Machine-learning estimates, not calculations

We ran ML-estimated r2SCAN+rVV10 on a Nb₃B₄(001) [Immm]/FeF₂(001) [P4₂/mnm] junction (remark: this method failed a lab check: work of separation) and found that its work of interfacial separation is 2.48 J m⁻².

We ran ML-estimated r2SCAN+rVV10 on a Ba₂Nb₅O₉(001) [P4/mmm]/NiCl₂(0001) [R3̄m] junction (remark: this method failed a lab check: work of separation) and found that its work of interfacial separation is 0.76 J m⁻².

We ran ML-estimated r2SCAN+rVV10 on an Ag₂SO₄(001) [Fddd]/InN(101̄0) [P6₃mc] junction and found that its work of interfacial separation is 1.27 J m⁻².

When Sr(001) deposited on N-terminated Ta₂N(0001) is calculated with ML-estimated r2SCAN+rVV10 (remark: this method has passed no lab check, and failed one on pairs that react), the work of separation (WoS) is 1.84 J m⁻².

We ran ML-estimated r2SCAN+rVV10 on a MoO₂(001) [P4₂/mnm]/PbS(100) [Fm3̄m] junction (remark: this method failed a lab check: work of separation) and found that its work of interfacial separation is 0.78 J m⁻².

We ran ML-estimated r2SCAN+rVV10 on P4/mmm FePt(100) on I41/amd Sn(110) and found that its work of interfacial separation is 2.88 J m⁻².

We ran ML-estimated r2SCAN+rVV10 on a SiO₂(101̄0) [P3₂21]/SrMg₂Sb₂(0001) [P3̄m1] junction and found that its work of interfacial separation is 1.93 J m⁻².

When a Hf₃AlN(010) [Cmcm]/Rb₂P₃(001) [Fmmm] junction is calculated with ML-estimated r2SCAN+rVV10 (remark: this method failed a lab check: work of separation), the work of interfacial separation is 0.62 J m⁻².

We ran ML-estimated r2SCAN+rVV10 on I41/amd Sn(101) on R-3m Bi(01-12) and found that its work of interfacial separation is 0.82 J m⁻².

We ran ML-estimated r2SCAN+rVV10 on a KI(100) [Fm3̄m]/Bi₂SiO₅(100) [Cmc2₁] junction and found that its work of interfacial separation is 0.45 J m⁻².

We ran ML-estimated r2SCAN+rVV10 on a KSmS₂(0001) [R3̄m]/Cs₂ZrCl₆(111) [Fm3̄m] junction and found that its work of interfacial separation is 0.27 J m⁻².

We ran ML-estimated r2SCAN+rVV10 on a ZrS(001) [P4/nmm]/SiO₂(110) [I4̄2d] junction (remark: this method failed a lab check: work of separation) and found that its work of interfacial separation is 1.26 J m⁻².

We ran ML-estimated r2SCAN+rVV10 on I4/mcm Fe2B(001) on I-43d Sc4C3(100) (remark: this method failed a lab check: work of separation) and found that its work of interfacial separation is 3.1 J m⁻².

When Pm-3n Mo3Ge(100) on P4/mmm K2PdCl4(001) is calculated with ML-estimated r2SCAN+rVV10 (remark: this method failed a lab check: work of separation), the work of interfacial separation is 1.62 J m⁻².

When a Mo₃B₂(201) [P4/mbm]/YbHg(110) [Pm3̄m] junction is calculated with ML-estimated r2SCAN+rVV10, the work of interfacial separation is 2.95 J m⁻².

We ran ML-estimated r2SCAN+rVV10 on an IrSi(101) [Pnma]/AlSb(110) [F4̄3m] junction (remark: this method failed a lab check: work of separation) and found that its work of interfacial separation is 1.73 J m⁻².

When a TiH₂(101) [I4/mmm]/BaCO₃(001) [Pnma] junction is calculated with ML-estimated r2SCAN+rVV10 (remark: this method failed a lab check: work of separation), the work of interfacial separation is 0.39 J m⁻².

We ran ML-estimated r2SCAN+rVV10 on a NaHF₂(011̄2) [R3̄m]/SiO₂(001) [I4̄2d] junction and found that its work of interfacial separation is 1.93 J m⁻².

When a NbSi₂(0001) [P6₂22]/HfGe₂(021) [Cmcm] junction is calculated with ML-estimated r2SCAN+rVV10, the work of interfacial separation is 2.29 J m⁻².

We ran ML-estimated r2SCAN+rVV10 on a LuIr₂(100) [Fd3̄m]/Ta₃N₅(110) [Cmcm] junction (remark: this method failed a lab check: work of separation) and found that its work of interfacial separation is 3.04 J m⁻².

We ran ML-estimated r2SCAN+rVV10 on a ScSb(100) [Fm3̄m]/Ta₂B(001) [I4/mcm] junction and found that its work of interfacial separation is 3.31 J m⁻².

We ran ML-estimated r2SCAN+rVV10 on an YAg(110) [Pm3̄m]/CoGe(001) [C2/m] junction and found that its work of interfacial separation is 3.25 J m⁻².

When Im-3m W(110) on Pnma YCuS2(001) is calculated with ML-estimated r2SCAN+rVV10 (remark: this method failed a lab check: work of separation), the work of interfacial separation is 1.73 J m⁻².

When Pnnm NiSb2(010) on I-42m Cu2CdSnTe4(101) is calculated with ML-estimated r2SCAN+rVV10 (remark: this method failed a lab check: work of separation), the work of interfacial separation is 0.69 J m⁻².

When a NiSi(001) [Pnma]/Ti₆Ge₅(010) [Ibam] junction is calculated with ML-estimated r2SCAN+rVV10, the work of interfacial separation is 3.07 J m⁻².

When Fm-3m PtIn2(111) on Pm-3m NdHg(110) is calculated with ML-estimated r2SCAN+rVV10, the work of interfacial separation is 1.74 J m⁻².

We ran ML-estimated r2SCAN+rVV10 on Pm-3m SrHg(110) on Pm-3m SrZrO3(110) (remark: this method failed a lab check: work of separation) and found that its work of interfacial separation is 1.31 J m⁻².

When a FeNi(100) [P4/mmm]/YPO₄(100) [I4₁/amd] junction is calculated with ML-estimated r2SCAN+rVV10 (remark: this method failed a lab check: work of separation), the work of interfacial separation is 0.93 J m⁻².

When P63/mmc Ru(0001) on R-3m SrCN2(01-12) is calculated with ML-estimated r2SCAN+rVV10 (remark: this method failed a lab check: work of separation), the work of interfacial separation is 1.01 J m⁻².

We ran ML-estimated r2SCAN+rVV10 on a FeNi(001) [P4/mmm]/Xe(110) [Fm3̄m] junction (remark: this method failed a lab check: work of separation) and found that its work of interfacial separation is 0.02 J m⁻².

We ran ML-estimated r2SCAN+rVV10 on Pm-3m NbRh3(110) on Fd-3m Ge(110) (remark: this method failed a lab check: work of separation) and found that its work of interfacial separation is 4.62 J m⁻².

When a PtTe₂(0001) [P3̄m1]/RbSmO₂(101̄1) [R3̄m] junction is calculated with ML-estimated r2SCAN+rVV10 (remark: this method failed a lab check: work of separation), the work of interfacial separation is 0.32 J m⁻².